According to ML-r2SCAN+rVV10, 1L-WSe₂/Nb₂CS₂ has a work of separation without relaxation of 0.36 J m⁻².
According to ML-r2SCAN+rVV10, 1L-α-In₂Se₃ (octahedral In down)/In(101) has a work of separation without relaxation of 0.54 J m⁻².
According to ML-r2SCAN+rVV10, 1L-HfSe₂/Al(111) has a work of separation without relaxation of 0.49 J m⁻².
At the ML-r2SCAN+rVV10 level, 1L-PtTe₂/Au(100) shows a work of separation without relaxation of 1.06 J m⁻².